Machine-learning estimates, not calculations

compound & space group & system & functional & remark & result \\
\hline
bulk 2H-WS2 & - & substitutional La on the W site with a single H interstitial as its nearest neighbour & estimated HSE06 & - & binding energy (attraction positive) for La_W(-2) + H_i(+1) → La_W–H_i(-1) 1.64 eV \\
zinc-blende GaAs & F-43m & Cl_As-Sn_Ga complex & estimated HSE06 & - & binding energy of the complex formed via Cl_As(+1) + Sn_Ga(+1) → Cl_As–Sn_Ga(+2) -0.12 eV \\
SiC & F-43m & As(i) in charge state +3, 3C & ML-r2SCAN & - & diffusion barrier 3.44 eV \\
α-Ge & - & Ta on Ge's site next to interstitial N & ML-estimated HSE06 & - & charge-conserving binding energy for Ta_Ge(+1) + N_i(-1) → Ta_Ge–N_i(0) 1.08 eV \\
bixbyite In2O3 & Ia-3 & vacancy left by a missing In atom directly beside La at a site normally held by In & surrogate HSE06 & - & E_B (neutral) 0.84 eV \\
wurtzite AlN & - & Si substituting for Al immediately neighbouring La on the Al sublattice & estimated HSE06 & - & binding energy, neutral complex from neutral partners 0.49 eV \\
alpha-quartz SiO2 & P3221 & Br_O-Sr_Si complex & ML-estimated HSE06 & shallow levels aren't counted & energy of the +2/+1 transition above the valence band top 0.36 eV \\
zinc-blende ZnSe & - & +2 state of Mo_int & estimated HSE06 & - & migration barrier 1.02 eV \\
Ag & Fm-3m & vanadium migration by the vacancy mechanism, fcc, on Ag's site, paired with a vacancy of Ag & estimated r2SCAN & - & migration barrier 0.63 eV \\
ZrO2 & - & -6 state of Ba substituting Zr and migrating via a Zr vacancy, tetragonal & ML-r2SCAN & - & migration barrier 3.29 eV \\
monoclinic HfO2 & - & B substituting for Hf immediately neighbouring an interstitial Ni atom & ML-estimated HSE06 & - & fixed-charge binding energy (q = +2) 2.69 eV \\
α-Al2O3 & - & substitutional magnesium on the aluminum sublattice next to a rhenium atom occupying an aluminum site & ML-HSE06 & shallow levels aren't counted & +2/+1 charge-state transition energy above the VBM 1.64 eV \\
zinc-blende InP & - & C interstitial in the +4 charge state & ML-predicted r2SCAN & - & migration barrier 1.68 eV \\
fluorite CaF2 & - & Si atom occupying a Ca site next to an extra, interstitial K atom & estimated HSE06 & shallow levels aren't counted & ε(+3/+1) − E_V 6.08 eV \\
Hf0.5Zr0.5O2 in hafnia's polar orthorhombic form, with Hf and Zr in alternate (001) planes & - & substitutional phosphorus on the zirconium sublattice next to a Ta_Hf substitution & surrogate HSE06 & shallow levels aren't counted & transition level above valence band (-3/-4) 5.31 eV \\
ceria (CeO2) & - & P substituting for O next to Y substituting for Ce & ML-estimated HSE06 & - & binding energy (positive if they attract) (P_O(+5) + Y_Ce(-1) → P_O–Y_Ce(+4)) 1.34 eV \\
wurtzite GaN & - & Cl_i-Ga_i complex & ML-HSE06 & - & binding energy (positive if they attract) (Cl_i(+1) + Ga_i(+2) → Cl_i–Ga_i(+3)) 0.23 eV \\
crystalline InGaZnO4, with Ga and Zn ordered in rows & - & complex of Hf substituting for Zn and Si substituting for Zn & ML-HSE06 & shallow levels aren't counted & charge transition level (+4/+2) below the conduction band minimum 0.1 eV \\
β-Si3N4 & P63/m & interstitial C atom with one H atom in an interstitial position as its nearest neighbour & surrogate HSE06 & - & binding energy (positive if they attract) (between neutral defects) 3.2 eV \\
litharge-type SnO & - & interstitial Pt carrying total charge 0 & surrogate HSE06 & - & rate-limiting migration barrier 0.82 eV \\
bixbyite Sc2O3 & - & nearest-neighbour configuration of W on the Sc sublattice and substitutional S on the O site & ML-predicted HSE06 & shallow levels aren't counted & ε(-2/-3) above the valence band maximum 5.57 eV \\
bixbyite Y2O3 & - & complex of an extra, interstitial beryllium atom and a N_i interstitial & ML-estimated HSE06 & shallow levels aren't counted & +4/+3 thermodynamic level (from VBM) 1.03 eV \\
zinc-blende SiGe & - & S_Ge substitution next to a S_Ge substitution, an ordered alloy & ML-HSE06 & - & binding energy with pair and constituents neutral 1.03 eV \\
silicon & - & lanthanum atom occupying a silicon site next to palladium substituting for silicon & surrogate HSE06 & - & binding energy in the neutral charge state 1.4 eV \\
tetragonal SrTiO3 & I4/mcm & Al_Sr-Ca_Sr complex & ML-estimated HSE06 & - & energy gain upon Al_Sr(+1) + Ca_Sr(0) → Al_Sr–Ca_Sr(+1) -0.1 eV \\
β-Ga2O3 & C2/m & carbon substituting for gallium next to indium at a gallium site & estimated HSE06 & shallow levels aren't counted & transition level below conduction band (+2/+1) 3.75 eV \\
gallium(III) antimonide & No. 216 & interstitial vanadium diffusion, zinc-blende, neutral & ML-predicted r²SCAN & - & migration barrier 0.92 eV \\
bulk 2H-MoS2 & - & Ca on Mo's site next to Ta on Mo's site & estimated HSE06 & shallow levels aren't counted & position of the -2/-3 level above the VBM 1.16 eV \\
hexagonal La2O3 & - & B occupying one La site as a nearest neighbour of Hf at a site normally held by La & ML-HSE06 & shallow levels aren't counted & (-2/-3) level measured from the valence band maximum 4.94 eV \\
zinc-blende ZnTe & - & La(Zn) diffusing via V(Zn) [-1] & estimated r2SCAN & - & migration barrier 1.65 eV \\
CdTe & - & Cd-site Nb with an adjacent Cd vacancy in the +1 charge state, zinc-blende & ML-estimated r2SCAN & - & kinetic barrier to long-range diffusion 1.53 eV \\
rutile TiO2 & - & Se on interstitial sites in the +6 charge state & surrogate r2SCAN & - & migration barrier 1.27 eV \\